## monoclinic Ra₅ScGe₄S₁₅ [Cm, monoclinic], neutral vacant germanium site, μ_Ge at the Ge-rich limit
ML-DFT-r2SCAN results
E_f: 2.08 eV

## cubic SmTa₃C₄ [Pm3̄m, cubic], neutral vacant samarium site, μ_Sm at the Sm-rich limit
ML-DFT-r2SCAN results
E_f: 2.48 eV